Surrogate-model predictions

| Crystal | Symmetry | Case | Theory | Remark | ε(2+/0) − Ev [eV] |
|---|---|---|---|---|---|
| 4H-SiC | P63mc | interstitial Cl next to interstitial K | ML-estimated HSE06 | shallow levels aren't counted | 1.94 |